# Neural-network predictions for known or invented materials (not first-principles results)

amorphous Ga–Ge–Te (20 at.% Ga, 55 at.% Ge and 25 at.% Te) | ML-r²SCAN+rVV10 (remark: a learned potential made the glass) | formation energy: 0.02 eV/atom
amorphous Si47Ge44N9 oxide | ML-r²SCAN+rVV10 (remark: a learned potential made the glass) | formation energy: -2.32 eV/atom
amorphous Zr63Cu37 | ML-r²SCAN (remark: a learned potential made the glass) | formation energy: -0.01 eV/atom
amorphous Ag–Ge–Te–Se (24 at.% Ag, 34 at.% Ge, 26 at.% Te and 16 at.% Se) | ML-r²SCAN+rVV10 (remark: a learned potential made the glass) | formation energy: 0.01 eV/atom
amorphous Al66Co34 oxide | ML-r²SCAN+rVV10 (remark: a learned potential made the glass) | formation energy: -2.78 eV/atom
amorphous Si-W-O-N (cation ratio Si:W = 86:14, N/(N+O) = 0.9) | ML-r²SCAN+rVV10 (remark: a learned potential made the glass) | formation energy: -1.17 eV/atom
amorphous Si-Zn-O-N (cation ratio Si:Zn = 74:26, N/(N+O) = 0.5) | ML-r²SCAN+rVV10 (remark: a learned potential made the glass) | formation energy: -1.74 eV/atom
amorphous Fe69Co16Zr15 | ML-r²SCAN (remark: a learned potential made the glass) | formation energy: 0.04 eV/atom
amorphous Co63B37 oxynitride with 41% N | ML-r²SCAN+rVV10 (remark: a learned potential made the glass) | formation energy: -1.24 eV/atom
amorphous Ga35Hf28Si21Zr16 oxide | ML-r²SCAN+rVV10 (remark: a learned potential made the glass) | formation energy: -2.99 eV/atom
amorphous Si–Te–S (3 at.% Si, 14 at.% Te and 83 at.% S) | ML-r²SCAN+rVV10 (remark: a learned potential made the glass) | formation energy: 0.06 eV/atom
amorphous Mo–Ga–Si (62 at.% Mo, 27 at.% Ga and 11 at.% Si) | ML-r²SCAN (remark: a learned potential made the glass) | formation energy: 0.04 eV/atom